A fitted model's guesses (not simulated directly)

## Pt$_2$Te$_3$/Ge (111) contact
ML-r²SCAN with HSE06 band edges results
remark: this method failed a lab check
Schottky barrier to the conduction band: 0.7 eV

## LaCu$_2$/6H-SiC (000$\bar{1}$) contact
ML-r²SCAN with HSE06 band edges results
remark: this method failed a lab check
Schottky barrier to the conduction band: 2.0 eV

## TaCo$_2$Ga/AlN (0001) contact
ML-r²SCAN with HSE06 band edges results
remark: this method failed a lab check
Schottky barrier to the conduction band: 2.3 eV

## IrGe/ZnO (10$\bar{1}$0) contact
ML-r²SCAN with HSE06 band edges results
remark: this method failed a lab check
Schottky barrier to the conduction band: 0.0 eV